These calculated values have been blurred a little, so none is exact

* GaP (space group F-43m), Cr migration by the interstitial mechanism, zinc-blende, charge +1, unpaired electrons: 5: approximate HSE06 rate-limiting migration barrier (in all three dimensions) 0.64 eV